Learned estimates of DFT results for real and hypothetical materials:

Within ML-r²SCAN+rVV10 with HSE06 band edges, Pna21 BeSiN2(010) on Pnma SrGd2O4(100) (remark: 4f levels left out) is found to have a VBM of BeSiN2 relative to SrGd2O4 of 0.06 eV.
Within ML-r²SCAN+rVV10, Ag3NaO4Ti in P-43m is found to have a bulk modulus of 82 GPa.